A fitted model's guesses for materials that may not exist (not simulated directly).

When Rb4ZrPo4 (P42/nmc) is calculated with ML-HSE, the predicted lowest direct bandgap is 2.44 eV. We ran ML-HSE on BaZrTeO$_6$ (P$\bar{3}$1c) and found that its predicted lowest direct bandgap is 4.73 eV. We ran ML-r²SCAN on GaNbO3 (R-3) and found that its predicted lowest direct bandgap is 1.43 eV. When Ag$_3$SeI (R3) is calculated with ML-HSE, the predicted lowest direct bandgap is 1.51 eV. When PrNdVAsO$_8$ (Amm2) is calculated with ML-HSE (remark: 4f levels left out), the predicted lowest direct bandgap is 4.57 eV. We ran ML-r2SCAN+rVV10 on MgSi$_2$Te$_5$ (P2$_1$) and found that its predicted lowest direct bandgap is 1.51 eV. When NaPuSc$_2$O$_8$ (I$\bar{4}$) is calculated with ML-r2SCAN+U, the predicted lowest direct bandgap is 1.38 eV. When SrSb$_2$O$_4$ (C2/m) is calculated with ML-r2SCAN+rVV10, the predicted lowest direct bandgap is 3.50 eV. We ran ML-HSE on KZn2HP2O8 (Cmce) and found that its predicted lowest direct bandgap is 5.99 eV. When TmY$_2$O$_4$I (P4/mmm) is calculated with ML-r²SCAN (remark: 4f levels left out), the predicted lowest direct bandgap is 3.69 eV. We ran ML-HSE on Ca$_2$MgZnAs$_2$Se (R3m) and found that its predicted lowest direct bandgap is 1.91 eV. When Rh$_2$SeSCl$_2$ (Cm) is calculated with ML-r2SCAN+rVV10, the predicted lowest direct bandgap is 1.23 eV. We ran ML-r²SCAN on BaPdSe (P6$_3$/mmc) and found that its predicted lowest direct bandgap is 0.32 eV. We ran ML-HSE on Pb(SeO$_3$)$_2$ (P2$_1$/c) and found that its predicted lowest direct bandgap is 3.11 eV. We ran ML-HSE on C4H8ClAs5 (P-1) and found that its predicted lowest direct bandgap is 2.83 eV. We ran ML-HSE on Cs2PdI4Cl2 (I4/mmm) and found that its predicted lowest direct bandgap is 1.11 eV. We ran ML-r2SCAN+rVV10 on AsHBr$_6$ (P$\bar{1}$) and found that its predicted lowest direct bandgap is 1.26 eV. We ran ML-HSE on AcCo$_3$O$_6$ (C2/m) and found that its predicted lowest direct bandgap is 4.21 eV. When SrGdBO$_4$ (I$\bar{4}$) is calculated with ML-HSEsol, the predicted lowest direct bandgap is 6.33 eV. We ran ML-HSE on NbCa$_2$O$_6$ (P$\bar{3}$1m) and found that its predicted lowest direct bandgap is 2.24 eV. We ran ML-r2SCANh on Ni$_6$Se$_2$Sb$_2$O$_{17}$ (R32) and found that its predicted lowest direct bandgap is 2.42 eV. When FeTi$_5$(ScO$_4$)$_6$ (P1) is calculated with ML-HSE, the predicted lowest direct bandgap is 2.11 eV. When Ga$_8$Se$_3$S$_9$ (Iba2) is calculated with ML-GW (G0W0@r2SCAN), the predicted lowest direct bandgap is 2.96 eV. When zinc metastannate (Pnma) is calculated with ML-HSE, the predicted lowest direct bandgap is 3.13 eV.